Predictions of a model fitted to DFT (not calculations)

ML-DFT (r2SCAN) gives Ca₇Mg₇TaAg₄ [Pm] an opaque-surface solar absorptance α_sol of 26.8 %.